crystal  symmetry  case  method  remark  result
NaYS4  P4/nbm  Tm on Na's site  ML-DFT-HSE06  further charges may be stable; 4f levels left out  (+/0) defect level above the top of the valence band 1.5 eV
Be3Zn3Cd2HgSe9  P2  (210) slab  ML-r2SCAN+rVV10  -  surface energy 0.5 J/m²
ScPd7C7N  P-6m2  -  ML-DFT-r2SCAN  without LO-TO splitting  ω_max(Γ) 1325 1/cm
Ta2Cu2Ni6MoAu  P4/mmm  -  ML-DFT-r2SCAN  -  enthalpy of formation -0.1 eV per atom
In2GaBSe6  R3  -  ML-r2SCAN+rVV10  -  effective mass of a hole (m*_h) 1.3 m_e
RhGeTe  Pbca  -  ML-r2SCAN+rVV10  -  electron band mass 0.6 m_e
Ca3LaP3  P213  -  ML-DFT-r2SCAN  without LO-TO splitting  ω_max(Γ) 295 1/cm
RbBiS2  P-1  -  ML-DFT-HSE06  -  predicted bandgap energy 2.6 eV